Machine-learning estimates, not calculations

With estimated HSE06, we obtain for Hf on Zr's site next to W on Zr's site in monoclinic ZrO2 in P21/c a binding energy (positive if they attract) (Fermi level at mid-gap) of 0.05 eV.